Surrogate-model predictions

1. I-42d AgGaSe2(101) on P63/mmc AgAlO2(10-10): estimated r2SCAN+rVV10 separation work 0.75 J m⁻²
2. Cs2S3(010) covered by TiSi2(010) [Cmcm]: estimated r2SCAN+rVV10 (remark: this method failed a lab check: work of separation) separation work 1.04 J m⁻²
3. ZrB2(10-11) covered by PtSe2(0001): estimated r2SCAN+rVV10 separation work 1.19 J m⁻²
4. ThN(100) covered by Pm(0001): estimated r2SCAN+rVV10 separation work 1.96 J m⁻²
5. CuGaO2(01-12) covered by AlInP2(100) [zincblende (110)]: estimated r2SCAN+rVV10 separation work 0.97 J m⁻²
6. NaTmS2(0001) covered by Ti2AlN(0001): estimated r2SCAN+rVV10 (remark: this method failed a lab check: work of separation) separation work 1.39 J m⁻²
7. In(110) covered by Zr3AlN(001): estimated r2SCAN+rVV10 separation work 2.15 J m⁻²
8. ZrSiSe(001) covered by Nb2Se3(10-1): estimated r2SCAN+rVV10 separation work 0.3 J m⁻²
9. TiSi2(010) [Cmcm] covered by In(001): estimated r2SCAN+rVV10 separation work 1.9 J m⁻²
10. Ag2SeO4(001) covered by LaYO3(110): estimated r2SCAN+rVV10 separation work 1.32 J m⁻²
11. CoPt(001) covered by ZrSi2(021): estimated r2SCAN+rVV10 separation work 4.29 J m⁻²
12. Ni2In3(10-10) covered by IrO2(100): estimated r2SCAN+rVV10 separation work 2.52 J m⁻²
13. Mg3Nb6O11(11-20) covered by Na(110): estimated r2SCAN+rVV10 (remark: this method failed a lab check: work of separation) separation work 1.28 J m⁻²
14. Pnma NiGe(011) on Pmc21 AlGaN2(010) [wurtzite (10-10)]: estimated r2SCAN+rVV10 (remark: this method failed a lab check: work of separation) separation work 1.56 J m⁻²
15. V3Sb(110) covered by bcc W(110): estimated r2SCAN+rVV10 separation work 6.07 J m⁻²
16. GaSe(0001) [P63/mmc] covered by Sr(0001): estimated r2SCAN+rVV10 (remark: this method failed a lab check: work of separation) separation work 0.8 J m⁻²